Within ML-r²SCAN, LaMoPdP2 (P-3m1, #164) is found to have a resistivity–mean free path product along the best axis of 17 ×10⁻¹⁶ Ω m².